(011) K2ZnO2 surface (Immm)
functional: ML-DFT-r2SCAN
VBM depth below vacuum: 2.66 eV

Mg2Se3O8 (P63mc), Se_i defect, at the chemical potential limit most favorable to the defect
functional: ML-r2SCAN with HSE06 band edges
remark: further charges may be stable
midgap formation energy: 3.63 eV

Sc2AlGaNi2S8 (Cmc21)
functional: ML-r2SCANh
ε(0): 11.7

HfTiN (Imma)
functional: ML-DFT-r2SCAN
shear elastic modulus: 96 GPa

a-Ge0.74Si0.13Zn0.13O1.87
functional: ML-r2SCAN+rVV10
remark: a learned potential made the glass
E_form: -1.86 eV per atom

Mg2Ge (P63/mmc), (10-10) surface
functional: ML-DFT-r2SCAN
work function Φ: 3.24 eV

Na3Cr(OH)6 (R-3c)
functional: ML-r2SCAN+U
electron effective mass m*: 0.55 m₀

HfRu on amorphous HfSiO4 with 7 O/nm² between them
functional: ML-DFT-r2SCAN
remark: a learned potential made the glass; this method failed a lab check
effective work function (EWF): 4.36 eV

film of TaIr on N-terminated diamond(001)
functional: ML-r2SCAN with HSE06 band edges
remark: this method failed a lab check
electron Schottky barrier: 3.39 eV

amorphous SiO2/HfO2 with a mixed-oxide dipole layer (75% La, 25% Ba)
functional: ML-DFT-r2SCAN
remark: a learned potential made the glass; this method failed a lab check; the HfO2 is largely crystalline
Vt shift: -0.889 V

(10-2) SrFe2(SO3)4 surface (P2/m), from the bulk band edges
functional: ML-r2SCAN+U
VBM depth below vacuum: 6.97 eV

LiGaO2 (Ia-3d)
functional: ML-DFT-r2SCAN
remark: without LO-TO splitting
highest phonon wavenumber at q = 0 (without LO–TO splitting): 744 cm⁻¹

amorphous Si69Ni18Mg13 oxide
functional: ML-r2SCAN+rVV10
remark: a learned potential made the glass
E_form: -2.82 eV per atom

I4/mcm Ta2B(101) on R-3 BaSnF6(11-20)
functional: ML-r2SCAN+rVV10
remark: this method failed a lab check
work of interfacial separation: 2.21 J/m^2

La3ScAs4 (Cmmm)
functional: ML-DFT-r2SCAN
incompressibility: 74 GPa

ReRuB (Pnma)
functional: ML-DFT-r2SCAN
incompressibility: 355 GPa